A fitted model's guesses for materials that may not exist:

Pt3Sn (111)/YF3 (010) by ML-r²SCAN+rVV10 (remark: this method failed a lab check) → W_sep 0.40 J m⁻²
Pb (001)/Zr-terminated CaZrO3 (010) by ML-r²SCAN+rVV10 (remark: this method failed a lab check) → W_sep 0.53 J m⁻²
Fe (110)/Mo2N (001) by ML-r²SCAN+rVV10 (remark: this method failed a lab check) → W_sep 3.91 J m⁻²
Co(0001) on ZnO(10−10) (wurtzite structure) by ML-r²SCAN+rVV10 (remark: this method failed a lab check) → W_sep 1.82 J m⁻²